ML-r2SCAN+rVV10 predicts that La2AsSe (R-3m) has a resistivity times mean free path of 20.1 ×10⁻¹⁶ Ω m².